# Properties predicted by machine learning for real and hypothetical materials (not calculations)

[ML-r2SCAN with HSE06's shift] amorphous Zr₃₂.₅Hf₁.₇O₆₀.₅N₅.₃ (remark: a learned potential made the glass; this method failed a lab check): estimated Tauc optical gap = 4.09 eV
[ML-r2SCAN] Al (P6/mmm), dilute Sc solute: enthalpy of solution from the pure element = -1.25 eV
[ML-r2SCAN] Tl₃Ta₁₂Se₂ (Cmmm): estimated electronic band gap = 0.00 eV
[ML-r2SCAN] amorphous In₂₉.₆Ga₇.₅Si₂.₄O₆₀.₅ (remark: a learned potential made the glass): total dielectric constant (electronic + ionic) = 14.7
[ML-r2SCAN+rVV10 with HSE06 band edges] HfO₂(110) (Pca2₁)/SrZn₂P₂(10-11) (P-3m1): valence band offset ΔEv (positive if lower in the substrate) = -3.64 eV
[ML-HSE06] Sn₃Cd₅Ge₂P₁₀ (Pbcn), lithium at the cadmium position (LiCd) (remark: further charges may be stable): acceptor ionization energy (0/−) = 0.03 eV
[ML-HSE06+D3] Na₂GeWO₆ (P-31c): formation energy per atom = -2.03 eV/atom
[ML-r2SCAN] ReBa₂CsN₄ (P2₁/m), (10-1) surface plane: IP = 2.34 eV
[ML-r2SCAN+rVV10] La₂O₃(0001) (P-3m1)/SrCO₃(001) (Pnma) junction (remark: this method failed a lab check): work per unit area to separate the interface into two free surfaces = 0.73 J m-2
[ML-r2SCAN+rVV10] Nb₃FeSe₈ (P-3m1): estimated electronic band gap = 0.00 eV
[ML-HSE06 + spin-orbit coupling] In₀.₈₁₂₅Al₀.₁₈₇₅P/In₀.₂₅Ga₀.₇₅P, coherently strained to (001)-oriented InP (remark: this method failed a lab check): valence band offset ΔEv (positive if lower in the second layer) = -0.35 eV
[ML-r2SCAN] In₂Ta₂La₄CaSr₃ (P4mm): intrinsic resistivity at 300 K = 103 micro-ohm cm